According to ML-r²SCAN+rVV10 with HSE06 band edges, N on S's site in MgScCrS4 in Imma (remark: further charges may be stable) has a (0/1-) acceptor level below the conduction band of 1.98 eV. At the ML-HSE06 hybrid DFT level, Sb on Ge's site in SnGe2 in P6222 (remark: further charges may be stable) shows a (0/1-) acceptor level below the conduction band of 0.01 eV. At the ML-HSE06 hybrid DFT level, O on Bi's site in BiF5 in I4/m (remark: further charges may be stable) shows a (0/1-) acceptor level below the conduction band of 1.12 eV. At the ML-r²SCAN with HSE06 band edges level, Co on Si's site in SiC in F-43m (remark: further charges may be stable) shows a (0/1-) acceptor level below the conduction band of 0.63 eV. At the ML-r²SCAN with HSE06 band edges level, an oxygen-for-fluorine substitution (O$_\text{F}$) in LiAsF$_{6}$ in #148 (remark: further charges may be stable) shows a (0/1-) acceptor level below the conduction band of 3.38 eV. At the ML-r²SCAN with HSE06 band edges level, a tin-for-silicon substitution (Sn$_\text{Si}$) in La$_{2}$SiO$_{5}$ in #15 (remark: further charges may be stable) shows a (0/1-) acceptor level below the conduction band of 1.49 eV. According to ML-r²SCAN with HSE06 band edges, the phosphorus vacancy (V$_\text{P}$) in ZnBeSi$_{2}$P$_{4}$ in #82 (remark: further charges may be stable) has a (0/1-) acceptor level below the conduction band of 0.64 eV. At the ML-HSE06 hybrid DFT level, a germanium-for-phosphorus substitution (Ge$_\text{P}$) in FIn$_{2}$P$_{2}$ in #194 (remark: further charges may be stable) shows a (0/1-) acceptor level below the conduction band of 0.86 eV.